Machine-learning estimates, not calculations

crystal; space group; system; theory; remark; result
monoclinic hafnium(IV) oxide; P2_1/c; defect pair of a Nb substitutional on Hf and the Li interstitial (Nb_Hf–Li_i); surrogate HSE; -; binding energy (positive if they attract) (Nb_Hf(-1) + Li_i(0) → Nb_Hf–Li_i(-1)) 0.37 eV
α-quartz silicon(IV) oxide; -; defect pair of a Cd substitutional on Si and the O vacancy (CdSi–VO); estimated HSE; -; binding energy (positive if they attract) (Cd_Si(-1) + v_O(+2) → Cd_Si–v_O(+1)) 4.41 eV
α-Al2O3; R-3c; C on Al's site next to interstitial Li; ML-predicted HSE; -; binding energy (positive if they attract) (Fermi level at the valence band's top) -0.19 eV
rutile SnO2; P42/mnm; defect pair of a substitutional Re impurity at the Sn site and a substitutional Te impurity at the O site; ML-HSE; -; binding energy (positive if they attract) (Re_Sn(+3) + Te_O(+2) → Re_Sn–Te_O(+5)) -1.13 eV
diamond-cubic germanium; -; migration of the Si_Ge–V_Ge pair, 2+ charge state; ML-r²SCAN; -; migration barrier 1.34 eV
magnesium monoxide; Fm-3m; defect pair of a Mn substitutional on Mg and a Na substitutional on Mg (MnMg–NaMg); ML-estimated HSE; shallow levels aren't counted; transition level above valence band (0/-1) 2.88 eV
diamond-cubic elemental silicon; -; migration of the Ba_Si–V_Si pair, 2- charge state; ML-estimated HSE; -; migration barrier 2.61 eV
hexagonal boron nitride; -; migration of the I_N–V_N pair, 1+ charge state; ML-estimated HSE; -; migration barrier 5.83 eV
cubic diindium trioxide; -; defect pair of the In vacancy and the C interstitial (V_In–C_i); surrogate HSE; shallow levels aren't counted; transition level above valence band (+2/+1) 1.66 eV
tetragonal zirconium(IV) oxide; -; Re interstitial migration, 3+ charge state; surrogate r²SCAN; -; migration barrier 2.5 eV
zinc-blende cadmium(II) telluride; -; P interstitial migration, neutral charge state; estimated r²SCAN; -; migration barrier 0.57 eV
wurtzite aluminium nitride; P6_3mc; defect pair of a Ca substitutional on Al and a Si substitutional on N (CaAl–SiN); ML-predicted HSE; -; binding energy (positive if they attract) (Ca_Al(-1) + Si_N(+1) → Ca_Al–Si_N(0)) 0.86 eV
AlAs; F-43m; B migration by the interstitial mechanism, zinc-blende, charge +3; ML-r²SCAN; -; migration barrier 1.16 eV
hafnium zirconate; Pc; defect pair of a N substitutional on O and a Ta substitutional on Zr (NO–TaZr), alloy in an ordered configuration; ML-estimated HSE; shallow levels aren't counted; transition level below conduction band (0/-1) 0.54 eV
wurtzite gallium mononitride; -; defect pair of the Be interstitial and the Be interstitial (Be_i–Be_i); surrogate HSE; -; binding energy (positive if they attract) (Be_i(+2) + Be_i(+2) + 3 e⁻ → Be_i–Be_i(+1)) -0.05 eV
zinc-blende gallium monoarsenide; -; migration of the Fe_Ga–V_Ga pair, 2- charge state; ML-predicted HSE; -; migration barrier 2.05 eV